Machine-learning estimates, not calculations

Crystal & Symmetry & System & Method & Remark & Result \\
\hline
monoclinic HfO2 & P21/c & Na on Hf's site next to interstitial Co & ML-predicted DFT-HSE06 & - & binding energy of the complex (Na$_{\mathrm{Hf}}^{3-}$ + Co$_{\mathrm{i}}^{+}$ ⇌ (Na$_{\mathrm{Hf}}$-Co$_{\mathrm{i}}$)$^{2-}$, isolated defects minus complex) 1.42 eV \\
zinc-blende Si$_{0.5}$Ge$_{0.5}$ & - & complex of a B-for-Ge substitution and Cr in an interstitial position, chemically ordered alloy & ML-DFT-HSE06 & - & binding energy of the complex (B$_{\mathrm{Ge}}^{-}$ + Cr$_{\mathrm{i}}^{+}$ ⇌ (B$_{\mathrm{Ge}}$-Cr$_{\mathrm{i}}$)$^{0}$, isolated defects minus complex) 0.51 eV \\
BeO & P63mc & P migration by the vacancy mechanism, wurtzite, on O's site, paired with a vacancy of O, charge +1 & surrogate DFT-HSE06 & - & migration barrier 2.96 eV \\
rutile GeO$_{2}$ & #136 & complex of a Nb-for-Ge substitution and a W-for-Ge substitution & ML-estimated DFT-HSE06 & - & binding energy of the complex (Nb$_{\mathrm{Ge}}^{+}$ + W$_{\mathrm{Ge}}^{+}$ ⇌ (Nb$_{\mathrm{Ge}}$-W$_{\mathrm{Ge}}$)$^{2+}$, isolated defects minus complex) -0.17 eV \\
4H-SiC & P63mc & Cl on Si's site next to interstitial K & ML-predicted DFT-HSE06 & - & binding energy of the complex (Cl$_{\mathrm{Si}}^{2-}$ + K$_{\mathrm{i}}^{+}$ ⇌ (Cl$_{\mathrm{Si}}$-K$_{\mathrm{i}}$)$^{-}$, isolated defects minus complex) 2.15 eV \\
α-quartz SiO$_{2}$ & #154 & complex of a Nb-for-Si substitution and a Si monovacancy & ML-predicted DFT-HSE06 & shallow levels aren't counted & (-/0) CTL above the VBM 3.97 eV \\
h-BN & #194 & complex of a Zn-for-B substitution and H in an interstitial position & ML-predicted DFT-HSE06 & shallow levels aren't counted & (2-/0) CTL above the VBM 4.6 eV \\
2H-WS$_{2}$ & - & complex of a Zn-for-W substitution and Co in an interstitial position & ML-DFT-HSE06 & - & binding energy of the complex (neutral pair from neutral constituents, isolated defects minus complex) 1.93 eV \\
rutile SnO$_{2}$ & - & complex of a Cu-for-Sn substitution and a Ta-for-Sn substitution & estimated DFT-HSE06 & shallow levels aren't counted & (-/0) CTL above the VBM 1.07 eV \\
beta-Ga2O3 & C2/m & Al on Ga's site next to As on O's site & ML-DFT-HSE06 & - & binding energy of the complex (neutral pair from neutral constituents, isolated defects minus complex) -0.16 eV \\
bixbyite In$_{2}$O$_{3}$ & #206 & complex of a F-for-O substitution and a S-for-O substitution & surrogate DFT-HSE06 & - & binding energy of the complex (neutral pair from neutral constituents, isolated defects minus complex) 0.17 eV \\
GaAs & F-43m & Ta migration by the vacancy mechanism, zinc-blende, on Ga's site, paired with a vacancy of Ga, charge -1 & ML-estimated DFT-HSE06 & - & migration barrier 2.07 eV \\
InP & - & diffusion of the W$_{\mathrm{In}}$-V$_{\mathrm{In}}$ complex, q = 0 & ML-estimated DFT-r2SCAN & - & migration barrier 2.24 eV \\
2H-WSe$_{2}$ & - & complex of a F-for-Se substitution and a W monovacancy & surrogate DFT-HSE06 & - & binding energy of the complex (neutral pair from neutral constituents, isolated defects minus complex) 2.29 eV \\
AlAs & - & complex of a Sn-for-Al substitution and Ni in an interstitial position & ML-DFT-HSE06 & shallow levels aren't counted & (+/2+) CTL above the VBM 0.11 eV \\
HfSiO4 & I41/amd & Na on Hf's site next to Te on O's site & ML-DFT-HSE06 & - & binding energy of the complex (Na$_{\mathrm{Hf}}^{3-}$ + Te$_{\mathrm{O}}^{0}$ ⇌ (Na$_{\mathrm{Hf}}$-Te$_{\mathrm{O}}$)$^{3-}$, isolated defects minus complex) 0.78 eV \\